TiAl2 contact on β-Ga2O3 (001) / ML-r²SCAN with HSE06 band edges (remark: this method failed a lab check) / n-type SBH -0.08 eV
LaAuCo (F-43m), single Au ↔ Co site swap, charge: 0 / ML-r²SCAN+rVV10 / antisite pair formation energy (nearby sites) -0.01 eV